Q: What does ML-HSE06 give for Fe$_{3}$O$_{2}$H$_{5}$ (space group P2$_{1}$/c, #14)?
A: The formation energy from the elements is -0.55 eV atom⁻¹.

Task: estimate the ML-r2SCAN result for the Si_Al + Al_Si antisite pair in neodymium aluminum silicide (NdAlSi$_{5}$) (space group P4/mmm, #123) (charge: 0).
Answer: close anti-site pair energy 0.46 eV

Task: estimate the ML-r2SCAN+rVV10 and HSE06 result for K$_{4}$Ir$_{2}$SeCl$_{10}$O (space group P2$_{1}$/m, #11).
Answer: ion-clamped dielectric constant 3.37

Q: What does ML-r2SCAN+rVV10 give for rhombohedral RbSmS$_{2}$(0001) on a rhombohedral InSe(0001) substrate (remark: this method failed a lab check)?
A: The work of separation is 0.19 J/m2.

Q: What does ML-r2SCAN and HSE06 give for lithium samarium sulfide (LiSmS$_{2}$) (space group R$\bar{3}$m, #166)?
A: The ion-clamped dielectric constant is 5.31.

Q: What does ML-HSE06 give for Li incorporated on the Be sublattice (Li$_\text{Be}$) in BeSnSbAs (space group Cc, #9) (remark: further charges may be stable)?
A: The transition level ε(0/−) measured from the VBM is 0.01 eV.

Task: estimate the ML-r2SCAN result for F in hcp Co at 500 K.
Answer: Gibbs energy of GB segregation -1.15 eV

Task: estimate the ML-r2SCAN+rVV10 result for O$_{16}$H$_{10}$MgN$_{6}$S$_{2}$ (space group P$\bar{1}$, #2) (remark: without LO-TO splitting).
Answer: highest phonon wavenumber at q = 0 (without LO–TO splitting) 3775 cm⁻¹

Task: estimate the ML-r2SCAN+rVV10 with HSE06 band edges result for P63/mmc PtSn(10-10) on F-43m GaP(110) (remark: this method failed a lab check).
Answer: n-type Schottky barrier height 1.45 eV

Task: estimate the ML-r2SCAN+rVV10 with HSE06 band edges result for cubic CsF(100) on top of tetragonal Ba$_{4}$Sb$_{2}$O(001), coincidence cell 2.
Answer: VBM of CsF relative to Ba$_{4}$Sb$_{2}$O -5.56 eV

Q: What does ML-HSE06 with spin-orbit coupling give for scandium aluminum phosphide (ScAlP) (space group P4/nmm, #129)?
A: The predicted bandgap energy is 0.00 eV.

Q: What does an ML model of the study of adsorption in HSE06+D4 (starting from r2SCAN+rVV10's structures) give for a (110)-oriented surface of yttrium tin telluride (Y$_{3}$SnTe$_{2}$) (space group C2/c, #15)?
A: The energy change on oxygen adsorption using the HSE06 hybrid functional with Grimme's D4 dispersion is -1.83 eV.